ML estimates for real and hypothetical materials (not first-principles results)

Calculations on La3BeSb5Se12S in R3m with ML-optB86b-vdW yield an E<sub>form</sub> of -0.88 eV/atom.